In0.875Al0.125As/GaAs0.0625Sb0.9375 on GaSb(001) by ML-HSE06 + spin-orbit coupling (remark: this method failed a lab check) → conduction band lineup (GaAs0.0625Sb0.9375 measured from In0.875Al0.125As) 0.6 eV
Ge/Zn0.75Cd0.25S0.5Te0.5 on GaAs(001) by ML-HSE06 + spin-orbit coupling (remark: this method failed a lab check) → conduction band lineup (Zn0.75Cd0.25S0.5Te0.5 measured from Ge) 0.2 eV
Al0.3125Ga0.6875As0.4375P0.5625/Ge interface, (110) orientation, at the in-plane lattice constant of GaAs by ML-HSE06 + spin-orbit coupling (remark: this method failed a lab check) → conduction band lineup (Ge measured from Al0.3125Ga0.6875As0.4375P0.5625) -0.2 eV
Si0.25Ge0.75/Al0.1875Ga0.8125As on Si0.835Ge0.165(001) by ML-HSE06 + spin-orbit coupling (remark: this method failed a lab check) → conduction band lineup (Al0.1875Ga0.8125As measured from Si0.25Ge0.75) 0.1 eV
InP/Al0.5Ga0.5As0.5625P0.4375 interface, (110) orientation, at the in-plane lattice constant of ZnS0.4Te0.6 by ML-HSE06 + spin-orbit coupling (remark: this method failed a lab check) → conduction band lineup (Al0.5Ga0.5As0.5625P0.4375 measured from InP) 0.3 eV
Ge/GaAs0.6875Sb0.3125 interface, (001) orientation, at the in-plane lattice constant of AlAs0.5625P0.4375 by ML-HSE06 + spin-orbit coupling (remark: this method failed a lab check) → conduction band lineup (GaAs0.6875Sb0.3125 measured from Ge) 0.0 eV
In0.5Ga0.5As/In0.25Al0.25Ga0.5As interface, (110) orientation, at the in-plane lattice constant of GaAs by ML-HSE06 + spin-orbit coupling (remark: this method failed a lab check) → conduction band lineup (In0.25Al0.25Ga0.5As measured from In0.5Ga0.5As) 0.4 eV
AlSb/In0.3125Al0.3125Ga0.375As interface, (001) orientation, at the in-plane lattice constant of GaSb by ML-HSE06 + spin-orbit coupling (remark: this method failed a lab check) → conduction band lineup (In0.3125Al0.3125Ga0.375As measured from AlSb) -1.0 eV